| Crystal | Symmetry | System | Method | Surface energy γ [J m-2] |
|---|---|---|---|---|
| orthorhombic Tl3As4PN3 | P222_1, orthorhombic | (010)-oriented surface | ML-r2SCAN | 0.16 |
| orthorhombic Sc6Al4Co4Ir3 | Imm2, orthorhombic | (015)-oriented surface | ML-r2SCAN | 1.91 |
| monoclinic LiInSi2O6 | Cc, monoclinic | (110)-oriented surface | ML-r2SCAN | 1.04 |
| monoclinic V3CrCoB4 | Cm, monoclinic | (010)-oriented surface | ML-r2SCAN | 3.58 |
| orthorhombic CsBeF3 | Pnma, orthorhombic | (210)-oriented surface | ML-r2SCAN | 0.23 |
| hexagonal Ti2Fe3Si | P6_3/mmc, hexagonal | (11-23)-oriented surface | ML-r2SCAN+rVV10 | 2.97 |
| hexagonal Zn2TiTe3 | P-6m2, hexagonal | (0001)-oriented surface | ML-r2SCAN+rVV10 | 0.48 |
| Zn3MoO6 | Pc | (010) surface | ML-r2SCAN | 0.77 |
| triclinic CsHS6 | P-1, triclinic | (100)-oriented surface | ML-r2SCAN+rVV10 | 0.19 |
| tetragonal C3GeO8 | I-42m, tetragonal | (100)-oriented surface | ML-r2SCAN | 0.28 |
| Ca23CrHf4O32 | P2/m | (11-3) surface | ML-r2SCAN | 0.84 |
| hexagonal ScRh3Ge2 | P6_3/mmc, hexagonal | (20-21)-oriented surface | ML-r2SCAN | 1.66 |
| tetragonal zinc silicon phosphide | I-42d, tetragonal | (101)-oriented surface | ML-r2SCAN | 1.11 |
| orthorhombic ErMoN2 | Pnma, orthorhombic | (001)-oriented surface | ML-r2SCAN | 2.11 |
| TlNbO3 | Pnma | (001) surface | ML-r2SCAN | 0.40 |
| monoclinic Ba2TiSiP4 | C2, monoclinic | (101)-oriented surface | ML-r2SCAN | 0.65 |
| tetragonal PdHf2Te2 | I4/mmm, tetragonal | (001)-oriented surface | ML-r2SCAN | 0.11 |
| monoclinic K3NaSc3In3Ag2O12 | P2_1, monoclinic | (20-1)-oriented surface | ML-r2SCAN | 0.84 |
| monoclinic Gd3YTa12O36 | Cm, monoclinic | (010)-oriented surface | ML-r2SCAN | 1.29 |
| monoclinic Cu3O2(O2) | P2_1/c, monoclinic | (001)-oriented surface | ML-r2SCAN | 0.72 |
| tetragonal Y2PtSe4 | P4_2/n, tetragonal | (130)-oriented surface | ML-r2SCAN+rVV10 | 0.77 |
| monoclinic Ni3B4 | C2/m, monoclinic | (40-1)-oriented surface | ML-r2SCAN | 1.69 |
| TmAgO2 | P-3m1 | (10-13) surface | ML-r2SCAN+rVV10 | 1.20 |
| triclinic SrLa7Cu3ZnO16 | P1, triclinic | (001)-oriented surface | ML-r2SCAN | 0.97 |